Machine-learning estimates, not calculations

We ran surrogate r2SCAN+rVV10 on β′-NbRu (111) on top of M'-GdTaO4 (001) (remark: this method failed a lab check: work of separation) and found that its ideal work of separation is 2.27 J/m². When fcc Ag (100) on top of rhombohedral Cs2O (0001) is calculated with surrogate r2SCAN+rVV10 (remark: this method failed a lab check: work of separation), the ideal work of separation is 0.44 J/m². We ran surrogate r2SCAN+rVV10 on AlB2-type ThNi2 (0001) on top of hexagonal Ti2InN (0001) and found that its ideal work of separation is 4.86 J/m². When cubic RbCl (100) on top of trigonal Er2O2Se (0001) is calculated with surrogate r2SCAN+rVV10, the ideal work of separation is 0.27 J/m². We ran surrogate r2SCAN+rVV10 on hexagonal Sc5Ge3 (10-10) on top of trigonal La2O2S (01-11) (remark: this method failed a lab check: work of separation) and found that its ideal work of separation is 1.55 J/m². When cubic CuBr (110) on top of tetragonal K2HgO2 (001) is calculated with surrogate r2SCAN+rVV10, the ideal work of separation is 0.25 J/m². When Fm-3m AcH2(110) on Pm-3m BaMoO3(100) is calculated with surrogate r2SCAN+rVV10, the ideal work of separation is 2.54 J/m². We ran surrogate r2SCAN+rVV10 on orthorhombic SnS (100) on top of cubic KMgF3 (100) and found that its ideal work of separation is 0.33 J/m².